According to ML-r2SCAN, a-SiO2/(Ga,Sr)Ox/a-HfO2 (Ga:Sr = 50:50 in the interlayer) (remark: a learned potential made the glass; this method failed a lab check; the HfO2 is largely crystalline) has a gate threshold voltage shift of -0.62 V. At the ML-r2SCAN level, W5P4 (space group Cmme) shows a Drude plasma energy ħΩ_p of 3.2 eV. At the ML-r2SCAN+rVV10 level, Zr2Si2OsPd (space group Imm2) shows a predicted electronic band gap of 0.0 eV. According to ML-HSE06, the (10-1) monoclinic NdTa3O9 surface (space group P21/m) (from the bulk band edges) (remark: 4f levels left out) has an ionization potential (IP) of 7.2 eV. According to ML-r2SCAN with HSE06 band edges, GaN(10-10) covered by Zr2Cu (remark: this method failed a lab check) has an electron injection barrier of 0.7 eV. According to ML-r2SCAN+rVV10, V_I^× in rhombohedral CaCdSbI (space group R-3m) (I-rich chemical potentials) has a defect formation enthalpy ΔHf of 3.5 eV. At the ML-r2SCAN level, amorphous Hf77In23 oxide (remark: a learned potential made the glass) shows a low-frequency dielectric constant of 19. According to ML-r2SCAN+rVV10, Ba3Sr3Mg3Sb4P2 (space group P-1) (remark: without LO-TO splitting) has a highest optical phonon frequency at Γ of 322 cm⁻¹. At the ML-r2SCAN level, the (10-11) surface of NaHf2NS2 (space group P-3m1) shows a WF of 3.0 eV. At the ML-r2SCAN on a learned potential's paths level, Se_i diffusion in cubic Li2Se (space group Fm-3m) (path: the easiest) shows a migration barrier of 0.4 eV. At the ML-r2SCAN level, the (121) orthorhombic CaMg6Ga6 surface (space group Immm) shows a WF of 3.7 eV. At the ML-r2SCAN with HSE06's shift level, amorphous Ge45Te23S24Se8 (remark: a learned potential made the glass; this method failed a lab check) shows a predicted optical gap E_opt from Tauc extrapolation of 0.7 eV. According to ML-r2SCAN, amorphous Si80Sc20 oxynitride with 36% N (remark: a learned potential made the glass) has a predicted band gap including tail states of 3.2 eV. According to ML-r2SCAN+rVV10, La3CdBi6Rh3 (space group Pm-3m) has a compression modulus of 82 GPa. According to ML-r2SCAN, Cd3Ga on amorphous HfO2 (remark: a learned potential made the glass; this method failed a lab check) has an effective work function (EWF) of 3.8 eV. At the ML-r2SCAN level, Bi in Ti at 500 K shows a ΔG_seg (bulk → GB) of -0.4 eV. According to ML-r2SCAN+rVV10, bilayer TaCoTe2 (remark: this method failed a lab check) has a W_sep of 0.37 J m⁻². According to ML-HSE06, triclinic ordered BiGa2Te0.125S3.875 (space group P1) has a high-frequency dielectric constant of 6.6. At the ML-r2SCAN level, Ir5S4 (space group I4/m) shows a mean linear CTE at 300 K of 7 10⁻⁶/K. At the ML-r2SCAN+rVV10 level, GdPSeS3 (space group P21/m) shows a compression modulus of 24 GPa. According to ML-RPBE, the (201) orthorhombic Zr19Hg5 surface (space group Pmm2) has a ΔE_O (RPBE) of -3.2 eV. According to ML-r2SCAN, tetragonal YZn5Au2 (space group I4/mmm) has a compression modulus of 97 GPa. According to ML-HSE06, the (11-20) rhombohedral InBiF6 surface (space group R-3) (from the bulk band edges) has an ionization potential (IP) of 9.1 eV. According to ML-r2SCAN, Hf-doped SiO2 glass (20 cation % Hf) (remark: a learned potential made the glass) has a low-frequency dielectric constant of 5.3.